Estimates, from a fitted model

ML-estimated bulk modulus K [GPa]
Ge₃As₂P₂: 48
HoOs₂ intermetallic: 220
beryllium arsenide BeAs₂: 71
CaFeSbF: 65
Si₀.₉Ge₀.₁C₁.₀₁₇B₀.₀₁₅: 210
Ta₂InH₁₆I₂N₉: 22
rubidium erbium bromide Rb₃Er₂Br₉: 15
AlTe (aluminum monotelluride): 28
Al₂Ba₃Cs₂O₁₆Rh₆: 100
YTi: 60
Cs₃BH₆: 12
TeSe2: 19
Dy₂Se₃ (dysprosium(III) selenide): 71
CeTi₃VFeW₂₁: 260
ZrP₃MoSn₄: 90
B5Pt4: 250
calcium zinc bismuth nitride Ca₂Zn₂Bi₂N: 52
YP₁₂C₄: 41
F2: 4.0
scandium indium silver sulfide Sc₂In₇AgS₁₄: 67
TbCrSb3: 80
gold palladium telluride Au₀.₆₅Pd₀.₃₅Te₂ (No. 164): 52
NbSiP: 180
NbCr2BiO8: 130